# Values estimated by a neural network for known or invented materials (not first-principles results)

compound; space group; case; theory; remark; result
CsCrFeI6; P312; -; ML-r2SCAN+U+rVV10; -; average electron effective mass 9 m_0
P63/mmc Ti2AlC(0001) on P21/c Bi2O3(010); -; -; ML-r2SCAN+rVV10; this method failed a lab check; interface separation energy 4.1 J m-2
GaAs3O9; Cmmm; -; ML-r²SCAN; -; effective mass (holes) 1.8 m_0
a-SiO2/Sr3Ti interface; -; -; ML-r²SCAN; "a learned potential made the glass; this method failed a lab check"; effective gate work function φ_m,eff 2.9 eV
ZnInPTe; R3m; migration of the zinc interstitial, ion charge: 3, path: the easiest; ML-r2SCAN+rVV10 on a learned potential's paths; -; activation barrier for hopping 0.5 eV
amorphous P59Te41 oxide; -; -; ML-r2SCAN+rVV10; a learned potential made the glass; elastic modulus (E) 52 GPa
KMgF3; Pm-3m; sulfur-on-fluorine substitution; ML-r2SCAN with HSE06 band edges; further charges may be stable; (+/0) charge transition level above the VBM 2.9 eV
Fe3CoB2; Fdd2; Co and Fe on each other's sites, charge: 0; ML-r²SCAN; -; formation energy of a close antisite pair 0.0 eV
ordered ZnSe0.5Te0.5; R3m; -; ML-r²SCAN; without LO-TO splitting; ω_max(Γ) 211 cm^-1
face-centered cubic Pt; -; germanium dissolved at low concentration; ML-r²SCAN; -; ΔH_sol (elemental solute reference) -0.7 eV
K2TiO2S; Cmcm; -; ML-r²SCAN; -; static relative permittivity 11
TiGaAl2; I4/mmm; (112) surface; an ML model of the study of adsorption in HSE06 (starting from r2SCAN+rVV10's structures); -; energy of sulfur adsorption with the Heyd–Scuseria–Ernzerhof (HSE06) functional -2.1 eV
TiNi6Al; P4/mmm; -; ML-r²SCAN; -; incompressibility 209 GPa
Cs3Na2TlPd6F18; P-1; -; ML-r²SCAN; -; predicted band gap 1.3 eV
Ca2Pd5Ga5; Pmmm; -; ML-r²SCAN; -; enthalpy of formation -0.7 eV atom⁻¹
melt-quenched amorphous (B2O3)0.377(SiO2)0.551(P2O5)0.072; -; -; ML-r2SCAN with HSE06's shift; "a learned potential made the glass; this method failed a lab check"; predicted Tauc gap 8.0 eV